Approximate values from a learned model (not simulated directly).

When monoclinic Sc6Sb5Te in C2/m is calculated with ML-r²SCAN+rVV10, the plasma energy ħω_p is 3.12 eV. When monoclinic Sr2Pt6Si in C2/m is calculated with ML-r²SCAN, the plasma energy ħω_p is 3.70 eV. We ran ML-r²SCAN on hexagonal Ta3MnFe4Ir2 in P-6m2 and found that its plasma energy ħω_p is 2.28 eV. When Sc4Ge2O in I4/mmm is calculated with ML-r²SCAN, the plasma energy ħω_p is 2.42 eV. When monoclinic Tm12Ta10CuAu in Cm is calculated with ML-r²SCAN, the plasma energy ħω_p is 2.11 eV. We ran ML-r²SCAN on tetragonal Ca3PdPt2 in I422 and found that its plasma energy ħω_p is 2.98 eV. When monoclinic La6Ir3Cu in P2_1/m is calculated with ML-r²SCAN, the plasma energy ħω_p is 1.81 eV. When monoclinic Sr2CaCr3N5 in Cm is calculated with ML-r²SCAN, the plasma energy ħω_p is 1.23 eV. We ran ML-r²SCAN on monoclinic V36Si24Ge15W5 in C2 and found that its plasma energy ħω_p is 1.89 eV. When orthorhombic Ca6TePdRh2S2 in Amm2 is calculated with ML-r²SCAN, the plasma energy ħω_p is 1.65 eV. We ran ML-r²SCAN on monoclinic BaSc3Te6 in C2/m and found that its plasma energy ħω_p is 1.84 eV. When Yb2NiS4 in P21/m is calculated with ML-r²SCAN+rVV10, the plasma energy ħω_p is 1.63 eV.